AgAl3H3 (Pm-3n, no. 223) | ML-r2SCAN | bulk modulus B: 77 GPa
cubic vanadium nitride (100) contact on anti-bixbyite magnesium phosphide (110) | ML-r2SCAN+rVV10 with HSE06 band edges (remark: this method failed a lab check) | electron barrier height: 0.65 eV